Calculated results with some random noise added

At the approximate HSE06 level, a complex of a lanthanum atom occupying a hafnium site and a N_O substitution in polar orthorhombic HfO2 (remark: La_Hf–N_O(+4) has rearranged away from the named sites; La_Hf–N_O(+4) may not be converged; the host may rearrange around N_O(+5); N_O(+5) may not be converged) shows a binding energy of the pair in charge state +4 of 1.48 eV.
At the approximate HSE06 level, the In_Si-H_i pair in diamond cubic Si shows a binding energy (Fermi level at the valence band's top) of 0.62 eV.